crystalline AuPt on amorphous HfO2 with 7 O/nm² between them
functional: ML-r²SCAN
remark: a learned potential made the glass
W<sub>sep</sub> (unrelaxed): 2.20 J/m^2

ZrNb5 in P-3m1, (10-12) surface
functional: ML-r2SCAN+rVV10
WF: 4.42 eV

AlNO<sub>4</sub> in P2<sub>1</sub>/c
functional: ML-r²SCAN
r2SCAN electronic dielectric constant: 2.69

GdAg<sub>2</sub>SnS<sub>4</sub> in I-4m2
functional: ML-r²SCAN
plasma frequency ω<sub>p</sub>: 3.17 eV